- Li2InAl (Pmma): ML-r²SCAN compression modulus 43 GPa
- GeHf2O6 (P3_212, No. 153): ML-r²SCAN compression modulus 215 GPa
- cadmium oxyorthosilicate (Cd3SiO5) (P4_2/mcm, No. 132): ML-r²SCAN compression modulus 128 GPa
- Nd(BrO3)3·2H2O (P-1): ML-r²SCAN+rVV10 compression modulus 29 GPa
- Ca5V2O10 (C2, No. 5): ML-r²SCAN compression modulus 76 GPa
- YCo2Au2 (I4/mmm, No. 139): ML-r²SCAN compression modulus 125 GPa
- Ca8In18Ga10Pd3 (P-3m1, No. 164): ML-r²SCAN compression modulus 55 GPa
- LaCoIn4 (Cmcm): ML-r²SCAN compression modulus 67 GPa